Machine-learning estimates, not calculations

3C-SiC, diffusion of interstitial F, +1 charge state / ML-predicted r²SCAN / migration barrier: 2.24 eV